{"compound": "monoclinic La3MgPt12", "space_group": "Pc", "method": "ML-DFT (r2SCAN)", "spin-orbit-corrected cohesive energy E_coh [eV atom⁻¹]": 5.56}
{"compound": "monoclinic LiK3O2", "space_group": "C2/m", "method": "ML-r2SCAN+rVV10", "spin-orbit-corrected cohesive energy E_coh [eV atom⁻¹]": 3.07}
{"compound": "orthorhombic V3Cr2Mo3W2", "space_group": "Cmcm", "method": "ML-DFT (r2SCAN)", "spin-orbit-corrected cohesive energy E_coh [eV atom⁻¹]": 5.30}
{"compound": "cubic Hf3TlC", "space_group": "Pm-3m", "method": "ML-DFT (r2SCAN)", "spin-orbit-corrected cohesive energy E_coh [eV atom⁻¹]": 5.94}
{"compound": "monoclinic Mg3Zn2Sn4", "space_group": "C2/m", "method": "ML-DFT (r2SCAN)", "spin-orbit-corrected cohesive energy E_coh [eV atom⁻¹]": 2.23}
{"compound": "monoclinic Li3LaBi2Te6", "space_group": "C2/m", "method": "ML-DFT (r2SCAN)", "spin-orbit-corrected cohesive energy E_coh [eV atom⁻¹]": 2.92}
{"compound": "orthorhombic MgPtTe3", "space_group": "Cmc2_1", "method": "ML-DFT (r2SCAN)", "spin-orbit-corrected cohesive energy E_coh [eV atom⁻¹]": 3.20}
{"compound": "monoclinic La8PdAg2", "space_group": "C2/m", "method": "ML-DFT (r2SCAN)", "spin-orbit-corrected cohesive energy E_coh [eV atom⁻¹]": 3.95}
{"compound": "monoclinic Ba7Hf7Sc2Sb4O34", "space_group": "P2/m", "method": "ML-DFT (r2SCAN)", "spin-orbit-corrected cohesive energy E_coh [eV atom⁻¹]": 6.33}
{"compound": "cubic ZnCr4S8", "space_group": "F-43m", "method": "ML-DFT (r2SCAN)", "spin-orbit-corrected cohesive energy E_coh [eV atom⁻¹]": 3.84}
{"compound": "rhombohedral Hf2Pd2Ga", "space_group": "R-3m", "method": "ML-DFT (r2SCAN)", "spin-orbit-corrected cohesive energy E_coh [eV atom⁻¹]": 5.21}
{"compound": "TiAg8Sn5Ru4Rh", "space_group": "Pmmn", "method": "ML-DFT (r2SCAN)", "spin-orbit-corrected cohesive energy E_coh [eV atom⁻¹]": 3.88}
{"compound": "trigonal ZnVIrO6", "space_group": "P-31c", "method": "ML-DFT (r2SCAN)", "spin-orbit-corrected cohesive energy E_coh [eV atom⁻¹]": 4.87}
{"compound": "rhombohedral BiGaO3", "space_group": "R3c", "method": "ML-DFT (r2SCAN)", "spin-orbit-corrected cohesive energy E_coh [eV atom⁻¹]": 4.18}
{"compound": "TiIrGa", "space_group": "P63/mmc", "method": "ML-DFT (r2SCAN)", "spin-orbit-corrected cohesive energy E_coh [eV atom⁻¹]": 5.39}
{"compound": "orthorhombic Cs2K3O", "space_group": "Immm", "method": "ML-DFT (r2SCAN)", "spin-orbit-corrected cohesive energy E_coh [eV atom⁻¹]": 1.93}
{"compound": "tetragonal Y2HfSn3", "space_group": "I4/mmm", "method": "ML-r2SCAN+rVV10", "spin-orbit-corrected cohesive energy E_coh [eV atom⁻¹]": 4.77}
{"compound": "tetragonal Y2Co14Ga3", "space_group": "I4/mmm", "method": "ML-DFT (r2SCAN)", "spin-orbit-corrected cohesive energy E_coh [eV atom⁻¹]": 4.44}
{"compound": "P3Se4", "space_group": "R-3m", "method": "ML-r2SCAN+rVV10", "spin-orbit-corrected cohesive energy E_coh [eV atom⁻¹]": 2.96}
{"compound": "monoclinic YRuAu", "space_group": "C2", "method": "ML-DFT (r2SCAN)", "spin-orbit-corrected cohesive energy E_coh [eV atom⁻¹]": 5.11}
{"compound": "La2Ge6Mn", "space_group": "P-3m1", "method": "ML-DFT (r2SCAN)", "spin-orbit-corrected cohesive energy E_coh [eV atom⁻¹]": 4.20}
{"compound": "cubic Zr6AlIn2Ga3", "space_group": "I-43m", "method": "ML-DFT (r2SCAN)", "spin-orbit-corrected cohesive energy E_coh [eV atom⁻¹]": 4.65}
{"compound": "In3IrO4", "space_group": "I4/mmm", "method": "ML-DFT (r2SCAN)", "spin-orbit-corrected cohesive energy E_coh [eV atom⁻¹]": 4.31}
{"compound": "hexagonal In3Ti2Al3", "space_group": "P6_3/mcm", "method": "ML-DFT (r2SCAN)", "spin-orbit-corrected cohesive energy E_coh [eV atom⁻¹]": 3.53}